{"formula": "MgTiPd2", "sg": "P4/mmm", "xc": "ML-r²SCAN", "volume-specific absorption cross-section σ_abs/V of a small sphere in H₂O (700–1350 nm) [μm²/μm³]": 5.78}
{"formula": "BaPd₂AlZn₄", "sg": "R3̄m, No. 166", "xc": "ML-r²SCAN", "volume-specific absorption cross-section σ_abs/V of a small sphere in H₂O (700–1350 nm) [μm²/μm³]": 3.96}
{"formula": "La₄Fe₂Ni₃As₈Ru₃", "sg": "P4̄m2, No. 115", "xc": "ML-r²SCAN", "volume-specific absorption cross-section σ_abs/V of a small sphere in H₂O (700–1350 nm) [μm²/μm³]": 5.53}
{"formula": "Zr3PdN", "sg": "Cmcm", "xc": "ML-r²SCAN", "volume-specific absorption cross-section σ_abs/V of a small sphere in H₂O (700–1350 nm) [μm²/μm³]": 4.78}
{"formula": "Au₃Si", "sg": "I4/mmm, No. 139", "xc": "ML-r²SCAN", "volume-specific absorption cross-section σ_abs/V of a small sphere in H₂O (700–1350 nm) [μm²/μm³]": 3.39}
{"formula": "Sc₂NiAl", "sg": "Fm3̄m, No. 225", "xc": "ML-r²SCAN", "volume-specific absorption cross-section σ_abs/V of a small sphere in H₂O (700–1350 nm) [μm²/μm³]": 10.1}
{"formula": "La₁₂Mg₉Mn₂Rh", "sg": "Imm2, No. 44", "xc": "ML-r²SCAN", "volume-specific absorption cross-section σ_abs/V of a small sphere in H₂O (700–1350 nm) [μm²/μm³]": 4.91}
{"formula": "Zn₃SrO", "sg": "Pm3̄m, No. 221", "xc": "ML-r²SCAN", "volume-specific absorption cross-section σ_abs/V of a small sphere in H₂O (700–1350 nm) [μm²/μm³]": 7.94}
{"formula": "Ti2Ta3Mo4", "sg": "I4/mmm", "xc": "ML-r²SCAN", "volume-specific absorption cross-section σ_abs/V of a small sphere in H₂O (700–1350 nm) [μm²/μm³]": 4.65}
{"formula": "NaAu₆Nb₄", "sg": "R3̄m, No. 166", "xc": "ML-r²SCAN", "volume-specific absorption cross-section σ_abs/V of a small sphere in H₂O (700–1350 nm) [μm²/μm³]": 4.39}
{"formula": "Ca₂BiSbAu₂", "sg": "P6₃/mmc, No. 194", "xc": "ML-r²SCAN+rVV10", "volume-specific absorption cross-section σ_abs/V of a small sphere in H₂O (700–1350 nm) [μm²/μm³]": 2.46}
{"formula": "Zr₂AsSe₂", "sg": "R3̄m, No. 166", "xc": "ML-r²SCAN+rVV10", "volume-specific absorption cross-section σ_abs/V of a small sphere in H₂O (700–1350 nm) [μm²/μm³]": 8.32}
{"formula": "Ca₂Sc₂Zn₃Al", "sg": "Cm, No. 8", "xc": "ML-r²SCAN", "volume-specific absorption cross-section σ_abs/V of a small sphere in H₂O (700–1350 nm) [μm²/μm³]": 6.04}
{"formula": "Cs₂Co₂Ga₂B", "sg": "C2/m, No. 12", "xc": "ML-r²SCAN", "volume-specific absorption cross-section σ_abs/V of a small sphere in H₂O (700–1350 nm) [μm²/μm³]": 6.93}
{"formula": "CaIrW₂As₂", "sg": "Pmma, No. 51", "xc": "ML-r²SCAN", "volume-specific absorption cross-section σ_abs/V of a small sphere in H₂O (700–1350 nm) [μm²/μm³]": 4.14}
{"formula": "Sc₂Zr₂Sn₂N", "sg": "I4/mmm, No. 139", "xc": "ML-r²SCAN", "volume-specific absorption cross-section σ_abs/V of a small sphere in H₂O (700–1350 nm) [μm²/μm³]": 6.39}
{"formula": "Nb4SiGe3S8", "sg": "P-3m1", "xc": "ML-r²SCAN", "volume-specific absorption cross-section σ_abs/V of a small sphere in H₂O (700–1350 nm) [μm²/μm³]": 4.79}
{"formula": "SrPdAl4Si2", "sg": "P4/mmm", "xc": "ML-r²SCAN", "volume-specific absorption cross-section σ_abs/V of a small sphere in H₂O (700–1350 nm) [μm²/μm³]": 5.20}
{"formula": "V₅NbNi₄", "sg": "P4/mmm, No. 123", "xc": "ML-r²SCAN", "volume-specific absorption cross-section σ_abs/V of a small sphere in H₂O (700–1350 nm) [μm²/μm³]": 4.19}
{"formula": "Cr₃PdRh₂", "sg": "P4/mmm, No. 123", "xc": "ML-r²SCAN", "volume-specific absorption cross-section σ_abs/V of a small sphere in H₂O (700–1350 nm) [μm²/μm³]": 3.79}
{"formula": "Ca₂Mg₄Sn₃Bi", "sg": "P4̄m2, No. 115", "xc": "ML-r²SCAN", "volume-specific absorption cross-section σ_abs/V of a small sphere in H₂O (700–1350 nm) [μm²/μm³]": 6.76}
{"formula": "Y3Rh9Sn3Si2", "sg": "P-62m", "xc": "ML-r²SCAN", "volume-specific absorption cross-section σ_abs/V of a small sphere in H₂O (700–1350 nm) [μm²/μm³]": 4.47}
{"formula": "Y₂Cd₃Si", "sg": "Cm, No. 8", "xc": "ML-r²SCAN", "volume-specific absorption cross-section σ_abs/V of a small sphere in H₂O (700–1350 nm) [μm²/μm³]": 5.94}
{"formula": "MgAu6In", "sg": "Amm2", "xc": "ML-r²SCAN", "volume-specific absorption cross-section σ_abs/V of a small sphere in H₂O (700–1350 nm) [μm²/μm³]": 1.70}
{"formula": "SrNiCuSi₂", "sg": "I4̄m2, No. 119", "xc": "ML-r²SCAN", "volume-specific absorption cross-section σ_abs/V of a small sphere in H₂O (700–1350 nm) [μm²/μm³]": 9.3}
{"formula": "Mn₂Ni₃Ga", "sg": "P3̄m1, No. 164", "xc": "ML-r²SCAN", "volume-specific absorption cross-section σ_abs/V of a small sphere in H₂O (700–1350 nm) [μm²/μm³]": 8.26}
{"formula": "Sc2Rh2Al", "sg": "Immm", "xc": "ML-r²SCAN", "volume-specific absorption cross-section σ_abs/V of a small sphere in H₂O (700–1350 nm) [μm²/μm³]": 6.45}
{"formula": "Ge3ZnMn4", "sg": "P4/mmm", "xc": "ML-r²SCAN", "volume-specific absorption cross-section σ_abs/V of a small sphere in H₂O (700–1350 nm) [μm²/μm³]": 4.83}
{"formula": "Sr₃FeCuGe₂Pt₄", "sg": "Fm3̄, No. 202", "xc": "ML-r²SCAN", "volume-specific absorption cross-section σ_abs/V of a small sphere in H₂O (700–1350 nm) [μm²/μm³]": 6.24}
{"formula": "LaPd₆Ga₂", "sg": "P4/mmm, No. 123", "xc": "ML-r²SCAN", "volume-specific absorption cross-section σ_abs/V of a small sphere in H₂O (700–1350 nm) [μm²/μm³]": 4.74}
{"formula": "Sr₈In₂AgSb", "sg": "C2/c, No. 15", "xc": "ML-r²SCAN", "volume-specific absorption cross-section σ_abs/V of a small sphere in H₂O (700–1350 nm) [μm²/μm³]": 8.00}
{"formula": "Sr₄ScMn₅", "sg": "P4/mmm, No. 123", "xc": "ML-r²SCAN", "volume-specific absorption cross-section σ_abs/V of a small sphere in H₂O (700–1350 nm) [μm²/μm³]": 7.85}